Rough figures, taken from calculations and perturbed at random

| Compound | System | Method | Remark | Ε(+5/+4) − E_V [eV] |
|---|---|---|---|---|
| monoclinic ZrO2 | N at a site normally held by O as a nearest neighbour of one Ti atom in place of a host Zr atom | approximate HSE06 | N_O–Ti_Zr(+5) may not be converged | 0.59 |